At the ML-r2SCAN+rVV10 level, LiF(100) (Fm-3m)/PbS(110) (Fm-3m) (remark: this method failed a lab check) shows a work of interfacial separation of 0.26 J/m².
According to ML-r2SCAN+rVV10, Sr3P2O8(01-12) (R-3m)/GeO2(10-11) (P3_121) (remark: this method failed a lab check) has a work of interfacial separation of 1.38 J/m².
At the ML-r2SCAN+rVV10 level, KN3(100) (I4/mcm)/Mo2N(101) (I4_1/amd) (remark: this method failed a lab check) shows a work of interfacial separation of 1.76 J/m².
According to ML-r2SCAN+rVV10, P4/nmm BiOBr(001) on R-3m CdCN2(01-12) (remark: this method failed a lab check) has a work of interfacial separation of 0.27 J/m².
According to ML-r2SCAN+rVV10, Cu6Sn5(100) (C2/c)/Sr2PdO3(001) (Immm) (remark: this method failed a lab check) has a work of interfacial separation of 0.94 J/m².
At the ML-r2SCAN+rVV10 level, InSb(110) (F-43m)/ZnAl2Te4(100) (I-4) (remark: this method failed a lab check) shows a work of interfacial separation of 0.39 J/m².
At the ML-r2SCAN+rVV10 level, KPrO2(10-14) (R-3m)/ZrSe2(0001) (P-3m1), lattice match 2 (remark: this method failed a lab check) shows a work of interfacial separation of 0.40 J/m².
According to ML-r2SCAN+rVV10, Pt3Ge(101) (I4/mcm)/HfMo2(111) (Fd-3m) (remark: this method failed a lab check) has a work of interfacial separation of 5.23 J/m².
At the ML-r2SCAN+rVV10 level, AlB2(10-12) (P6/mmm)/HfTe2(0001) (P-3m1) (remark: this method failed a lab check) shows a work of interfacial separation of 0.51 J/m².
At the ML-r2SCAN+rVV10 level, Mg(0001) (P6_3/mmc)/AgInTe2(110) (I-42d), lattice match 3 (remark: this method failed a lab check) shows a work of interfacial separation of 0.77 J/m².
According to ML-r2SCAN+rVV10, Fm-3m Co(111) on I4/mcm AgAuF4(110) (remark: this method failed a lab check) has a work of interfacial separation of 1.91 J/m².
At the ML-r2SCAN+rVV10 level, LaCd(100) (Pm-3m)/Ba3Nb2O8(0001) (R-3m) (remark: this method failed a lab check) shows a work of interfacial separation of 0.95 J/m².
According to ML-r2SCAN+rVV10, ScAl3(100) (Pm-3m)/Si3N4(0001) (P6_3/m) (remark: this method failed a lab check) has a work of interfacial separation of 2.91 J/m².
According to ML-r2SCAN+rVV10, GeTe(11-20) (R3m)/MoO2(100) (P4_2/mnm), lattice match 2 (remark: this method failed a lab check) has a work of interfacial separation of 0.53 J/m².
At the ML-r2SCAN+rVV10 level, In(101) (I4/mmm)/Ni3Ge(100) (Pm-3m), lattice match 2 (remark: this method failed a lab check) shows a work of interfacial separation of 3.29 J/m².
According to ML-r2SCAN+rVV10, GaPO4(0001) (P3_121)/Ti(10-10) (P6_3/mmc), lattice match 2 (remark: this method failed a lab check) has a work of interfacial separation of 4.11 J/m².
According to ML-r2SCAN+rVV10, Ba2ZnN2(101) (I4/mmm)/SnO2(100) (P4_2/mnm) (remark: this method failed a lab check) has a work of interfacial separation of 0.97 J/m².
According to ML-r2SCAN+rVV10, R-3m RbLaSe2(0001) on Fm-3m HfO2(111) (remark: this method failed a lab check) has a work of interfacial separation of 0.16 J/m².
At the ML-r2SCAN+rVV10 level, PtTe(0001) (R-3m)/LuMg(111) (Pm-3m) (remark: this method failed a lab check) shows a work of interfacial separation of 2.50 J/m².
At the ML-r2SCAN+rVV10 level, Pm-3m PbTiO3(100) on Pca21 Bi2MoO6(110) (remark: this method failed a lab check) shows a work of interfacial separation of 1.00 J/m².
According to ML-r2SCAN+rVV10, Pm-3m ErMg(100) on Pmmn Cu3Ge(001) (remark: this method failed a lab check) has a work of interfacial separation of 3.05 J/m².
At the ML-r2SCAN+rVV10 level, ZnAs(010) (Pbca)/CdCl2(0001) (R-3m) (remark: this method failed a lab check) shows a work of interfacial separation of 0.19 J/m².
According to ML-r2SCAN+rVV10, CoSi(110) (P2_13)/GeTe(110) (Fm-3m) (remark: this method failed a lab check) has a work of interfacial separation of 1.40 J/m².
At the ML-r2SCAN+rVV10 level, MnTiO3(01-12) (R-3)/Co2FeAl(111) (Fm-3m), lattice match 4 (remark: this method failed a lab check) shows a work of interfacial separation of 2.36 J/m².
At the ML-r2SCAN+rVV10 level, BaMg2Sb2(10-11) (P-3m1)/MgCu2(111) (Fd-3m), lattice match 2 (remark: this method failed a lab check) shows a work of interfacial separation of 1.39 J/m².
At the ML-r2SCAN+rVV10 level, CdO(100) (Fm-3m)/NbFeSb(110) (F-43m) (remark: this method failed a lab check) shows a work of interfacial separation of 2.11 J/m².
At the ML-r2SCAN+rVV10 level, P63/mmc C(0001) on R-3 NaBiO3(0001) (remark: this method failed a lab check) shows a work of interfacial separation of 0.29 J/m².
According to ML-r2SCAN+rVV10, Co2FeAl(110) (Fm-3m)/BSbO4(100) (I-4) (remark: this method failed a lab check) has a work of interfacial separation of 1.93 J/m².
According to ML-r2SCAN+rVV10, Cr2AlC(0001) (P6_3/mmc)/ScB2(11-20) (P6/mmm), lattice match 4 (remark: this method failed a lab check) has a work of interfacial separation of 4.49 J/m².
At the ML-r2SCAN+rVV10 level, Cu2HgSiSe4(110) (Pmn2_1)/Ta2O5(100) (C2/c) (remark: this method failed a lab check) shows a work of interfacial separation of 0.34 J/m².
At the ML-r2SCAN+rVV10 level, Fm-3m Na2S(111) on Fd-3m Si(110) (remark: this method failed a lab check) shows a work of interfacial separation of 0.33 J/m².
At the ML-r2SCAN+rVV10 level, K(110) (Im-3m)/PdS(001) (P4_2/m) (remark: this method failed a lab check) shows a work of interfacial separation of 1.55 J/m².